cubic perovskite CaRbF3
functional: ML-HSE06
ε_inf: 2.01

SeZrF6 [Pm-3, cubic]
functional: ML-HSE06
ε_inf: 2.36

TaCoNaO4 [P21/c, monoclinic]
functional: ML-HSE06, on the structure from r2SCAN
high-frequency dielectric constant (HSE06): 4.01

PtSeS [P3m1, trigonal]
functional: ML-r2SCAN and r2SCAN+rVV10
ε_inf: 19.1

PuSF [P4/nmm, tetragonal]
functional: ML-r2SCAN and PBEsol+U
ε_inf: 8.2

PdSiTe3 [I41md, tetragonal]
functional: ML-r2SCAN
ε∞ (r2SCAN): 11.6

LiAsO3 [R-3]
functional: ML-HSE06
ε_inf: 3.22

Ta2Ca3O8 [Cmce, orthorhombic]
functional: ML-HSE06
ε_inf: 3.03

Np2CaK3O9 [P3m1, trigonal]
functional: ML-r2SCAN+U and HSE06
ε_inf: 3.71

BaCaSnBi2Au2S8 [P21]
functional: ML-HSE06
ε_inf: 6.82

Be2LiCsI3BrCl2 [P1, triclinic]
functional: ML-r2SCAN
ε∞ (r2SCAN): 2.97

AlScY2O6 [P21/c, monoclinic]
functional: ML-r2SCAN
ε_inf: 4.12